Estimates, from a fitted model

IIRC the ML-estimated electrical resistivity of the strontium aluminum selenide Sr2Al8Se is around 24.8 μΩ cm.